Estimated by a model fitted to DFT

{"compound": "monoclinic HfO2", "space_group": "P21/c", "system": "Sc on Hf's site next to interstitial K", "method": "ML-estimated HSE", "remark": "shallow levels aren't counted", "(0/+) thermodynamic transition level above the valence band edge [eV]": 0.36}
{"compound": "baddeleyite (ZrO2)", "system": "pair made of substitutional barium on the zirconium site and the nickel interstitial", "method": "surrogate HSE", "remark": "shallow levels aren't counted", "(2-/-) thermodynamic transition level above the valence band edge [eV]": 3.56}
{"compound": "4H-SiC", "system": "pair made of substitutional copper on the carbon site and the hydrogen interstitial", "method": "ML-estimated HSE", "remark": "shallow levels aren't counted", "(0/+) thermodynamic transition level above the valence band edge [eV]": 0.7}
{"compound": "alpha-Al2O3", "system": "pair made of substitutional germanium on the aluminum site and the vanadium interstitial", "method": "ML-HSE", "binding energy of the complex (energy released on pairing) for Ge(Al)⁻ + vanadium(i)⁰ ⇌ (Ge(Al)-vanadium(i))⁻ [eV]": 1.53}